# Neural-network predictions for possibly hypothetical materials

Within ML-DFT-r2SCAN, Sc3In2Si in P4/mmm is found to have an elastic constant C33 of 115 GPa.
The point defect N_i in ZrPtSn in F-43m was studied in ML-r²SCAN+rVV10, against HSE06's band edges, where its energy separation between the deepest defect level and the nearest band edge equals 0.441 eV.
Within ML-DFT-r2SCAN, La2NBr3 in Pbcn is found to have a constant-volume specific heat capacity at 298 K of 0.262 J/(g K).
Within ML-DFT-r2SCAN, CuGa2Au2 in Immm is found to have a ħω_p (intraband, unscreened) of 7.12 eV.